Properties predicted by machine learning (not first-principles results):

Sc₄Ge₅Sb₆Se₂₀ [Pm] by ML-r²SCAN => electronic dielectric permittivity ε_el (r2SCAN meta-GGA) 13
Magnéli phase Ti₇O₁₃ by ML-HSE06, on the structure from r²SCAN+U => ε_∞ 6.4
KAu(TeO₄)₂ [C2/m] by ML-r²SCAN => ε_∞ 3.8
CaZrO₃ [P1̄] by ML-r²SCANh => ε_∞ 3.5
Na14LaBr7O5 [P-4m2] by ML-r²SCAN and r²SCAN+rVV10 => ε_∞ 2.8
Li₂TiSi₃O₉ [P6₃/m] by ML-r²SCAN => ε_∞ 3.1
C₁₅H₁₅NO₃S [P1̄] by ML-HSE06 => ε_∞ 2.9
Ca₃MgTe₄ [Pm3̄m] by ML-r²SCAN => ε_∞ 6.7
RbUNbO₆ [Pc] by ML-HSE06 => ε_∞ 3.9
Tl₃Ca₂US₆ [C2/m] by ML-HSE06 => ε_∞ 6.2
KTaTeO6 [P-31c] by ML-r²SCAN => ε_∞ 3.2
Al₃RhO₆ [R3̄] by ML-r²SCAN => ε_∞ 4.3